Surrogate-model predictions

When Li on Al's site next to a vacancy of Al in α-Al2O3 (R-3c) is calculated with estimated HSE06 (remark: shallow levels aren't counted), the transition level above valence band (-4/-5) is 2.96 eV.

When Sc occupying one Hf site with the Ta_Hf substitutional defect as its nearest neighbour in monoclinic HfO2 (P21/c) is calculated with estimated HSE06 (remark: shallow levels aren't counted), the ε(+1/0) referenced to the valence band edge is 0.34 eV.

We ran estimated HSE06 on Nb substituting for Si beside substitutional N on the Si sublattice in β-Si3N4 (remark: shallow levels aren't counted) and found that its location of ε(+1/0) above the valence band edge is 1.51 eV.

When the nearest-neighbour configuration of Ag on the C sublattice and the As-on-C substitution in 4H-SiC (P63mc) is calculated with ML-HSE06 (remark: shallow levels aren't counted), the thermodynamic charge transition level (-1/-2) from the valence band is 2.37 eV.

When a nearest-neighbor pair of Li at a Ga site and As replacing a Ga atom in β-Ga2O3 is calculated with ML-predicted HSE06 (remark: shallow levels aren't counted), the 0/-2 charge-state transition energy above the VBM is 3.76 eV.

When a pair made of substitutional As and the vanadium interstitial in diamond cubic silicon (#227) is calculated with surrogate DFT-HSE06 (remark: shallow levels aren't counted), the ε(+2/+1) − E$_{v}$ is 0.54 eV.

When Zr replacing a Si atom next to interstitial Cr in low quartz (SiO2) is calculated with surrogate HSE06 (remark: shallow levels aren't counted), the transition level above valence band (+1/0) is 4.55 eV.

When a single K atom replacing Zr as a nearest neighbour of W at a site normally held by Hf in HfZrO4 (Pc) (an ordered alloy) is calculated with surrogate HSE06 (remark: shallow levels aren't counted), the ε(-4/-5) − E_V is 5.3 eV.

We ran ML-HSE06 on the Ag_Mo-Ti_Mo complex in bulk 2H-MoS2 (remark: shallow levels aren't counted) and found that its location of ε(-1/-2) above the valence band edge is 0.76 eV.

When tin in place of one aluminum atom next to titanium replacing an aluminum atom in wurtzite AlN is calculated with ML-predicted HSE06 (remark: shallow levels aren't counted), the thermodynamic charge transition level (-1/-2) from the valence band is 5.42 eV.

When H at an interstitial site next to an extra Na atom between lattice sites in diamond is calculated with ML-predicted HSE06 (remark: shallow levels aren't counted), the ε(+2/+1) above the valence band maximum is 0.4 eV.